{"formula": "cubic KBr (110)/hexagonal MoTe2 (0001) interface", "xc": "ML-r²SCAN+rVV10", "remark": "this method failed a lab check", "W_sep [J m⁻²]": 0.21}